Estimates, from a fitted model

# ML-estimated volume per atom [Å³]; ML-estimated Debye temperature Θ_D [K]; ML-estimated bulk modulus K [gigapascals]; ML-estimated formation enthalpy [eV/atom]; ML-estimated tensile modulus [gigapascals]
Ca3As4Sn2 (P21/c, no. 14) is 25.8, 270, 50, -0.9, 75
H16PtSi6N2Cl2O2 is 13.19, 240, 14, -0.58, 17.6
Ce0.95La0.05ZnBiO is 21.8, 200, 66, -1.8, 66
SrZnBr4 is 31.3, 160, 22, -1.8, 25.7
PtAl2Cl8 is 26.6, 160, 11, -1.5, 16.1
V3H5O10 is 10.27, 400, 36, -1.8, 59
Nb0.06Ta0.94 is 18.01, 260, 200, -0.03, 181
Ga3BiC24S6H24 is 12.44, 220, 10, 0.06, 12.3
GaMo4O4Te4 is 18.75, 250, 74, -1.1, 79
Hf0.9Mn0.1S2 is 22.1, 240, 44, -1.7, 65
Ge2H2SeO5F2 is 12.48, 300, 30, -1.5, 45.5
SeS4N3F5 is 17.34, 190, 13, -0.55, 16.5
La2Ce0.9Zr1.1O7 is 14.84, 430, 140, -3.8, 182
CdVRbO4 is 16.51, 290, 51, -2.2, 58
LiH6C4BrO6 is 10.72, 280, 15, -0.9, 21.0
NiFeIn2Se6 is 22.9, 200, 43, -0.48, 49.2
YbRh is 18.66, 210, 120, -0.73, 96
Au5Sn3K6 is 31.3, 150, 23, -0.36, 27.6
MnCaO2 is 12.30, 550, 130, -2.7, 162
Na2Sb2O3F6 is 13.96, 300, 38, -2.3, 53
NiSmAsO is 16.06, 280, 100, -2.0, 113
CoBaCl4 is 26.0, 200, 27, -2.0, 30.5
Ni2GaZr2Sb is 17.90, 380, 130, -0.79, 173
Rb2LiCoC6N6 is 17.52, 260, 25, -0.20, 32.1
Li3Ta9Sb2PbO30 is 11.89, 420, 160, -2.7, 179
P6S7 (P-3m1, no. 164) is 23.9, 210, 10, -0.21, 19.5
IrBi2C3O3F13 is 14.62, 190, 19, -1.9, 25.3
PrAs5O14 is 13.37, 390, 70, -1.8, 91
Fe2Sr2Se3O2 (P21/c, no. 14) is 20.5, 250, 56, -1.7, 70
Fe3BaP3O13 is 12.80, 480, 80, -2.4, 121
NdRbSe4 is 29.6, 200, 35, -1.3, 44.1
Si3H2ONI is 18.96, 260, 20, -0.70, 33.3